Estimated by a model fitted to DFT

{"formula": "alpha-Al2O3", "sg": "R-3c", "case": "Si on Al's site next to Ta on Al's site", "xc": "surrogate DFT-HSE06", "remark": "shallow levels aren't counted", "double donor level (+1/+2) above Ev [eV]": 5.28}
{"formula": "monoclinic hafnia", "case": "Mg incorporated on the Hf sublattice adjacent to a native O interstitial (Mg(Hf)–O(i))", "xc": "ML-DFT-HSE06", "remark": "shallow levels aren't counted", "transition level (-2/0) above Ev [eV]": 1.73}
{"formula": "monoclinic ZrO2", "sg": "P21/c", "case": "Ba on Zr's site next to interstitial H", "xc": "surrogate DFT-HSE06", "remark": "shallow levels aren't counted", "transition level (-1/+1) above Ev [eV]": 1.44}
{"formula": "zinc-blende InP", "sg": "F-43m", "case": "C on P's site next to Mo on In's site", "xc": "ML-estimated DFT-HSE06", "binding energy Eb (neutral defects, positive means attraction) [eV]": 1.62}
{"formula": "C", "sg": "Fd-3m", "case": "Be on C's site next to Sb on C's site", "xc": "ML-estimated DFT-HSE06", "binding energy Eb ((Be(C)–Sb(C))^× formed from Be(C)′ + Sb(C)^•, positive means attraction) [eV]": 2.85}
{"formula": "bixbyite In2O3", "sg": "Ia-3", "case": "Hf on In's site next to interstitial Fe", "xc": "ML-predicted DFT-HSE06", "remark": "shallow levels aren't counted", "double donor level (+1/+2) above Ev [eV]": 2.14}
{"formula": "CuAu-type InGaAs2", "case": "Sb incorporated on the In sublattice adjacent to an interstitial O atom (Sb(In)–O(i)), atomically ordered alloy", "xc": "ML-DFT-HSE06", "binding energy Eb ((Sb(In)–O(i))^× formed from Sb(In)^•• + O(i)^× + 2 e⁻, positive means attraction) [eV]": 0.09}
{"formula": "SiC", "sg": "F-43m", "case": "vanadium migration by the vacancy mechanism, 3C, on Si's site, paired with a vacancy of Si, charge +2", "xc": "ML-predicted DFT-r2SCAN", "migration barrier [eV]": 5.96}